Within ML-r2SCAN+rVV10, a (12-32)-oriented surface of Cl6 K1 Na2 Y1 (space group R3, No. 146) (from the bulk band edges) is found to have an ionization potential of 7.8 eV.

amorphous As36Sb10Se54 was studied in an ML model of a learned potential, where its mass density ρm equals 4.5 g/cc.

a-Al0.54Na0.21Sr0.16Si0.09O1.255 was studied in ML-r2SCAN+rVV10 (remark: a learned potential made the glass), where its ΔEf equals -3.1 eV per atom.

Within ML-HSE06, LiKIrO3 (space group R3c) is found to have an electronic part of the relative permittivity (εel) of 6.4.

Fr1 Li3 Te2 (space group C2/m, No. 12) was studied in ML-r²SCAN, where its CBM effective mass equals 0.3 m_e.

the PbSn0.25Zr0.75O3–K0.5Ag0.5Nb0.75Sb0.25O3 heterointerface, strained to KTaO3 (001) was studied in an ML model of a dielectric-dependent hybrid+SOC (remark: this method failed a lab check), where its conduction band step from PbZr0.75Sn0.25O3 to K0.5Ag0.5Nb0.75Sb0.25O3 equals -0.8 eV.

Within ML-HSE06, CsLaHf2O6 (space group P21/m) is found to have an E_f of -3.3 eV per atom.

Within ML-r²SCAN, B6 Fe36 Ta7 W8 (space group C2, No. 5) is found to have an E_f of -0.1 eV per atom.

Within ML-r²SCAN, IrW on amorphous ZrO2 with 4.5 O/nm² between them (remark: a learned potential made the glass; this method failed a lab check) is found to have a WF_eff of 4.7 eV.

the BaCO3 (100) (Pnma)/Ca2Sn (100) (Pnma) heterointerface was studied in ML-r2SCAN+rVV10 with HSE06 band edges, where its valence band step from Ca2Sn to BaCO3 equals -5.3 eV.

amorphous Si61Ti39 oxynitride with 37% N was studied in ML-r2SCAN with HSE06's shift (remark: a learned potential made the glass; this method failed a lab check), where its predicted E_Tauc equals 3.5 eV.

Br2 F1 Tb1 (space group C2/c, No. 15) was studied in ML-r²SCAN, where its hole effective mass equals 1.6 m_e.

CsZr2(AsO4)3 (space group R-3c) was studied in ML-HSE06, where its electronic part of the relative permittivity (εel) equals 2.9.

Br1 Cl4 In1 Sn2 (space group I4/mcm, No. 140) was studied in ML-r2SCAN+rVV10, where its modulus of rigidity equals 11 GPa.

Within ML-r2SCAN+rVV10 with HSE06 band edges, an Au (111) (Fm-3m) contact to Cu3AsS4 (010) (Pmn2_1) (remark: this method failed a lab check) is found to have a Schottky barrier height for electrons of 0.4 eV.

A vacant F site (Va(F)) in LaOF (lanthanum oxide fluoride) (space group P2_1/c, No. 14) was studied in ML-r2SCAN with HSE06 band edges (remark: further charges may be stable), where its charge-state transition level (0/1-) referenced to the VBM equals 5.1 eV.

Within ML-r2SCAN with HSE06's shift, a-Al0.85Y0.12Te0.03O1.515 (remark: a learned potential made the glass; this method failed a lab check) is found to have a predicted E_Tauc of 5.3 eV.

Within ML-r2SCAN with HSE06's shift, a-As0.24Sb0.38S0.38 (remark: a learned potential made the glass; this method failed a lab check) is found to have a predicted E_Tauc of 0.9 eV.

Within ML-r2SCAN+rVV10, the MgO (100) (Fm-3m)/Lu2O3 (110) (Ia-3) interface (remark: this method failed a lab check) is found to have an ideal work of separation (W_sep) of 1.1 J m⁻².

Within ML-r2SCAN with HSE06 band edges, CdSe (000-1) contacted by VPd2 (remark: this method failed a lab check) is found to have a Schottky barrier height for electrons of 0.2 eV.

Paired Rh-on-Si and Si-on-Rh antisites in Rh2 Si1 (space group Pnma, No. 62) (charge: 0) was studied in ML-r²SCAN, where its formation energy of a close antisite pair equals 2.8 eV.

Within ML-r2SCAN+U, Cs1 Fe2 K1 Na8 O8 (space group P2_1/c, No. 14) (remark: without LO-TO splitting) is found to have a highest optical phonon frequency at Γ of 652 cm⁻¹.

Within ML-r²SCAN, Al2 Cs1 K1 Si2 (space group P4mm, No. 99) is found to have an E_f of -0.1 eV per atom.

Paired Ni-on-La and La-on-Ni antisites in La1 Ni4 S3 (space group P4/nmm, No. 129) (charge: 0) was studied in ML-r²SCAN, where its formation energy of a close antisite pair equals 4.3 eV.